# Predictions of a model fitted to DFT (not simulated directly)

ML-r²SCAN predicts that Nb3W2SiB2 (P4mm) has a plasma frequency of 4.1 eV.

ML-r2SCAN+rVV10 gives the LuRh3S6(11-20) surface (P-31c, no. 163) a surface energy of 1.3 J/m2.